Surrogate-model predictions

{"formula": "orthorhombic zirconium monosilicide (111)/monoclinic HgCdO2 (100) interface", "xc": "surrogate r2SCAN+rVV10", "remark": "this method failed a lab check: work of separation", "work of separation [J/m²]": 2.2}
{"formula": "tetragonal lanthanum copper oxysulfide (001)/tetragonal lanthanum oxyfluoride (100) interface", "xc": "surrogate r2SCAN+rVV10", "work of separation [J/m²]": 1.1}
{"formula": "orthorhombic yttrium monosilicide (010)/monoclinic Cu6Sn5 (110) interface", "xc": "surrogate r2SCAN+rVV10", "work of separation [J/m²]": 2.2}
{"formula": "ruthenium aluminide (110)/lanthanum oxyorthosilicate (100) stack", "xc": "surrogate r2SCAN+rVV10", "remark": "this method failed a lab check: a work of adhesion's change between two substrates", "work of separation [J/m²]": 1.1}
{"formula": "P4/nmm SmSF(001) on P42/nmc ZrO2(100)", "xc": "surrogate r2SCAN+rVV10", "work of separation [J/m²]": 0.7}
{"formula": "orthorhombic tantalum monoboride (010)/tetragonal scandium vanadate (100) interface", "xc": "surrogate r2SCAN+rVV10", "remark": "this method failed a lab check: work of separation", "work of separation [J/m²]": 2.8}
{"formula": "cubic NdZn (110)/tetragonal NiSi3P4 (102) interface", "xc": "surrogate r2SCAN+rVV10", "remark": "this method failed a lab check: work of separation", "work of separation [J/m²]": 2.1}
{"formula": "cubic TmIn3 (110)/orthorhombic lanthanum gallate (001) interface", "xc": "surrogate r2SCAN+rVV10", "remark": "this method failed a lab check: work of separation", "work of separation [J/m²]": 1.5}